Surrogate-model predictions

| crystal | theory | remark | work of separation [J m-2] |
|---|---|---|---|
| rhombohedral BaSnF6(10-10)/orthorhombic Y3TaO7(010) interface | ML-estimated r2SCAN+rVV10 | - | 1.21 |
| P4/nmm CaHCl(001) on F-43m ZnTe(100) | ML-estimated r2SCAN+rVV10 | - | 0.17 |
| cubic ZnS(111)B/trigonal SrMg2As2(0001) interface | ML-estimated r2SCAN+rVV10 | - | 1.21 |
| orthorhombic SrSn(010)/trigonal Ti6O(10-10) interface | ML-estimated r2SCAN+rVV10 | - | 1.89 |
| cubic BaNbO3(100)/tetragonal SnO(001) interface | ML-estimated r2SCAN+rVV10 | this method failed a lab check: work of separation | 0.69 |
| fcc Au(110)/hexagonal MnAs(10-10) interface | ML-estimated r2SCAN+rVV10 | - | 1.7 |
| tetragonal CuAl2(110)/tetragonal NbPd3(112) interface | ML-estimated r2SCAN+rVV10 | - | 3.72 |
| hexagonal Ti(0001)/hexagonal WSe2(0001) interface | ML-estimated r2SCAN+rVV10 | this method failed a lab check: work of separation | 1.46 |
| L12 VIr3(100)/η′-Cu6Sn5(001) interface | ML-estimated r2SCAN+rVV10 | - | 4.13 |
| tetragonal MnIr(110)/rock-salt LiF(100) interface | ML-estimated r2SCAN+rVV10 | this method failed a lab check: work of separation | 0.52 |
| α-CdP2(100)/4H SiC(11-20) interface | ML-estimated r2SCAN+rVV10 | - | 1.19 |
| orthorhombic GaO2H(100)/hexagonal BN(0001) interface | ML-estimated r2SCAN+rVV10 | - | 0.27 |